Estimates for ideal, clean interfaces

a lanthanum dihydride (111) [Fm-3m]/chromium aluminum carbide (0001) [P63/mmc] junction was studied in ML-estimated r2SCAN+rVV10, where its work of separation equals 2.34 J/m².
Within ML-estimated r2SCAN+rVV10, a pentatitanium trisilicide (10-10) [P63/mcm]/Ti3AlN(110) [Pm-3m] junction is found to have a work of separation of 4.67 J/m².